Machine-learning estimates, not calculations

Fm-3m NdTe(100) on Pm-3m BaSnO3(100) by surrogate r2SCAN+rVV10 (remark: this method failed a lab check: work of separation) → W$_{sep}$ 1.98 J/m2
cubic Laves phase PrPt$_2$(100) on a cubic RbBr(100) substrate by surrogate r2SCAN+rVV10 (remark: this method failed a lab check: work of separation) → W$_{sep}$ 0.54 J/m2
I41/amd TiO2(112) on R-3m CaCN2(01-12) by surrogate r2SCAN+rVV10 → W$_{sep}$ 0.69 J/m2
hexagonal Nb$_2$AlC(0001) on a tetragonal TiAl$_3$(112) substrate by surrogate r2SCAN+rVV10 → W$_{sep}$ 4.23 J/m2
P3m1 CuScS2(11-20) on I-42d CuInSe2(101) by surrogate r2SCAN+rVV10 → W$_{sep}$ 0.77 J/m2
P63/mmc WS2(0001) on I-42d AgGaTe2(103) by surrogate r2SCAN+rVV10 → W$_{sep}$ 0.22 J/m2
tetragonal CuMnAs(100) on a rhombohedral AgInO$_2$(11$\bar{2}$0) substrate by surrogate r2SCAN+rVV10 (remark: this method failed a lab check: work of separation) → W$_{sep}$ 1.84 J/m2
rhombohedral RbLuSe$_2$(0001) on a cubic SrF$_2$(111) substrate by surrogate r2SCAN+rVV10 → W$_{sep}$ 0.18 J/m2
orthorhombic SrNbO$_3$(010) on an orthorhombic SrBi$_2$Ta$_2$O$_9$(100) substrate by surrogate r2SCAN+rVV10 (remark: this method failed a lab check: work of separation) → W$_{sep}$ 3.21 J/m2
rhombohedral Bi(01$\bar{1}$2) on a hexagonal Ti(0001) substrate by surrogate r2SCAN+rVV10 → W$_{sep}$ 2.73 J/m2
tetragonal Ta$_2$Se(001) on a chalcopyrite CuAlTe$_2$(110) substrate by surrogate r2SCAN+rVV10 (remark: this method failed a lab check: work of separation) → W$_{sep}$ 0.28 J/m2
lorándite TlAsS$_2$(001) on a tetragonal ZnSnAs$_2$(100) substrate by surrogate r2SCAN+rVV10 → W$_{sep}$ 0.55 J/m2
Ce(111) on top of B-type pentoxide-structured Nb$_2$O$_5$(110) by surrogate r2SCAN+rVV10 (remark: this method failed a lab check: a work of adhesion's change between two substrates) → W$_{sep}$ 2.66 J/m2
tetragonal Ni$_2$B(101) on a cubic ZrRu(100) substrate by surrogate r2SCAN+rVV10 → W$_{sep}$ 4.84 J/m2
Fd-3m HfMo2(100) on Fm-3m YSe(100) by surrogate r2SCAN+rVV10 → W$_{sep}$ 2.07 J/m2
orthorhombic Sr$_2$In$_2$O$_5$(100) on a cubic CoCr$_2$O$_4$(100) substrate by surrogate r2SCAN+rVV10 → W$_{sep}$ 3.61 J/m2
R-3c LaAlO3(10-11) on Pnma BaI2(001) by surrogate r2SCAN+rVV10 → W$_{sep}$ 0.86 J/m2
β-W(111) on a trigonal TiSe$_2$(0001) substrate by surrogate r2SCAN+rVV10 → W$_{sep}$ 2.57 J/m2
cubic TbHg(110) on a cubic BP(110) substrate by surrogate r2SCAN+rVV10 (remark: this method failed a lab check: work of separation) → W$_{sep}$ 2.38 J/m2
P-3m1 Ho2O2Se(0001) on F-43m BP(111)B by surrogate r2SCAN+rVV10 → W$_{sep}$ 1.24 J/m2
orthorhombic VB(010) on a fcc Al(111) substrate by surrogate r2SCAN+rVV10 → W$_{sep}$ 4.42 J/m2
cubic BeS(110) on a half-Heusler LiZnP(110) substrate by surrogate r2SCAN+rVV10 → W$_{sep}$ 0.32 J/m2
TiSi$_2$(010) [Fddd] on a cubic TaIr$_3$(111) substrate by surrogate r2SCAN+rVV10 → W$_{sep}$ 4.47 J/m2
orthorhombic BaPd(010) on a cubic ScAs(100) substrate by surrogate r2SCAN+rVV10 → W$_{sep}$ 0.83 J/m2